Estimates, from a fitted model

Columns: ML-estimated bandgap [electron-volts]; ML-estimated thermal conductivity [W/(cm K)]; ML-estimated compression modulus [GPa]
Fe₂Se₄O₁₁ is 2.44 0.0314 33.0
ZrZn₄Cd₄Se₂S₈ is 2.46 0.0142 56
Pb₀.₄Sn₀.₄In₀.₁₉Al₀.₀₁Te is 0.24 0.0101 37.6
Sr₀.₀₂Eu₀.₉₈Te is 2.14 0.0225 39.7
CaAg₂SiSe₄ is 1.67 0.00486 44.9
Cs₃Sb₀.₈Bi₁.₂Cl₉ is 2.83 0.00303 15.1
Cr₀.₉₈Ti₀.₀₂Cl₃ is 2.03 0.0214 20.6
Na4Te3Sn is 1.61 0.0080 19.7